Estimates, from a fitted model

Columns: ML-estimated band gap [eV]; ML-estimated bulk modulus [GPa]; ML-estimated point of fusion [K]
Ba2TiO3F2, 3.49 73 1659
WSb5Te8, 0.31 38 899
La2VZnO6, 1.06 150 1964
KIn(BrO3)4, 4.78 21 624
LiGa0.2Al0.8Cl4, 6.52 12 488
Mg0.9Sr0.1F2, 11.53 90 1362
BaAgSeF, 2.49 53 1376
Rb2Na0.25Ag0.75I3, 3.78 13 725
Sr0.75Ba0.25Cr2O4, 2.46 130 2170
Sn3AsSe4Br, 1.42 26 833
GeSb2Se4, 0.72 41 867
Ti2SN2 (P6_3/mmc, hexagonal), 1.58 180 2133
AgPrS3, 1.64 64 1262
B6WO12, 4.23 40 924
NaSnAsO4, 3.81 48 1088
BiPbBr0.05Cl0.95O2, 2.54 53 1053
BiSBr0.8Cl0.2 (Pnma, orthorhombic), 1.88 28 785
RbLuCaSe3, 3.10 38 1685
La5Cu6.27Zn0.06S7O4, 2.20 80 1571
Cs4Sn0.5Ge0.5Br6, 3.40 11 787
ZnInGaSe4, 2.18 42 1316
Cs0.8K0.2Br, 6.82 15 879
Sn0.98In0.02Se2, 1.15 32 921
Ag2Na2S4Ti, 2.07 34 1070